{"formula": "TaPt3 contact to GaN (000-1)", "xc": "ML-r2SCAN", "interface energy [J/m²]": 1.77}
{"formula": "monoclinic KLi4TaO5", "sg": "Cc", "xc": "ML-r2SCAN", "hole mass [m_e]": 4.6}
{"formula": "monoclinic La2Zr7Mn4O25", "sg": "P21", "xc": "ML-r2SCAN", "formation energy [eV per atom]": -3.18}
{"formula": "amorphous germanium-silicon-selenium (30 at.% Ge, 7 at.% Si and 63 at.% Se)", "xc": "ML-r2SCAN+rVV10", "remark": "a learned potential made the glass", "Young's modulus [GPa]": 18.0}
{"formula": "ScNiGa2 on InGaP2(110)", "xc": "ML-r2SCAN with HSE06 band edges", "remark": "this method failed a lab check", "electron barrier [eV]": 0.66}
{"formula": "junction between In0.0625Al0.9375As0.4375P0.5625 and In0.1875Ga0.8125As0.25P0.75, coherently strained to (001)-oriented InP", "xc": "ML-HSE06 + SOC", "remark": "this method failed a lab check", "electron barrier from the first layer into the second [eV]": 0.05}
{"formula": "a-P26.3Si2.6O71.1", "xc": "ML-r2SCAN", "remark": "a learned potential made the glass", "static dielectric constant": 5.11}
{"formula": "monoclinic Ba2PuTcS6", "sg": "Pc", "xc": "ML-r2SCAN", "mean electron effective mass [electron masses]": 9.4}
{"formula": "(100)-oriented monoclinic KNb2PS10 surface", "sg": "C2/c", "case": "from the bulk band edges", "xc": "ML-HSE06", "ionization potential [eV]": 5.59}
{"formula": "orthorhombic ZnSBr", "sg": "Pmmn", "xc": "ML-r2SCAN+rVV10", "bulk modulus [GPa]": 26.7}
{"formula": "junction between Cd0.5625Hg0.4375S and CdS, coherently strained to (110)-oriented GaAs", "xc": "ML-HSE06 + SOC", "remark": "this method failed a lab check", "hole barrier from the first layer into the second [eV]": 0.34}
{"formula": "C11H13N5O4", "sg": "P21", "xc": "ML-r2SCAN+rVV10", "predicted band gap [eV]": 2.97}
{"formula": "MnSb2S4", "sg": "C2/m", "case": "(100) surface, from the bulk band edges", "xc": "ML-r2SCAN+rVV10", "ionization potential [eV]": 4.61}
{"formula": "film of I4/mmm In (101) on Pnma Sb2S3 (100)", "xc": "ML-r2SCAN+rVV10", "remark": "this method failed a lab check", "work of separation [J/m²]": 0.38}
{"formula": "orthorhombic Y3IrIn3Si2", "sg": "Fmm2", "xc": "ML-r2SCAN", "shear modulus [GPa]": 58}
{"formula": "La6Mn3V6Fe3O28", "sg": "Pccm", "xc": "ML-r2SCAN+U", "predicted band gap [eV]": 0.72}
{"formula": "hexagonal Zn3NiRu3", "sg": "P63mc", "case": "Zn and Ru on each other's sites, charge: 0", "xc": "ML-r2SCAN", "energy to exchange two nearby atoms [eV]": 0.08}
{"formula": "orthorhombic BaYIn3", "sg": "Cmcm", "xc": "ML-r2SCAN", "plasma frequency [eV]": 2.54}
{"formula": "Pd(111) on LaGaO3(120) (orthorhombic perovskite structure)", "xc": "ML-r2SCAN+rVV10 with HSE06 band edges", "electron barrier [eV]": 3.01}
{"formula": "orthorhombic SrCaBiTaO6", "sg": "I222", "xc": "ML-r2SCAN", "remark": "without LO-TO splitting", "highest zone-center phonon frequency [cm⁻¹]": 787}
{"formula": "trigonal CdAlSiAs3", "sg": "P31", "case": "V_As", "xc": "ML-HSE06", "remark": "further charges may be stable", "transition level above valence band (+1/0) [eV]": 0.57}
{"formula": "a-Si26.9Ta8.5O44N20.7", "xc": "ML-r2SCAN", "remark": "a learned potential made the glass", "predicted gap with tail states [eV]": 2.40}
{"formula": "PtGe2 contact to ZnO (000-1)", "xc": "ML-r2SCAN with HSE06 band edges", "remark": "this method failed a lab check", "electron barrier [eV]": 0.24}
{"formula": "orthorhombic Sr5In4Te4S7", "sg": "Imm2", "case": "neutral V_Te, Te-rich", "xc": "ML-r2SCAN+rVV10", "formation energy [eV]": 1.60}